# Values estimated by a neural network for known or invented materials (not simulated directly)

Q: What does ML-r2SCAN meta-GGA give for the a-ZrO2/SSi3 interface (remark: a learned potential made the glass)?
A: The unrelaxed W_sep is 2.10 J/m2.

Q: What does ML-r2SCAN meta-GGA give for LaRh6SiSb3 (P-6m2)?
A: The Drude plasma energy ħΩ_p is 3.06 eV.

Task: estimate the ML-HSE06 hybrid DFT result for a Cu-on-Ni antisite defect in CuNiAsS3 (P2_12_12_1) (remark: further charges may be stable).
Answer: (1+/0) CTL above the VBM 0.27 eV

Q: What does ML-r2SCAN+rVV10 give for Ti9Pt16 (P2/m)?
A: The predicted energy gap is 0.00 eV.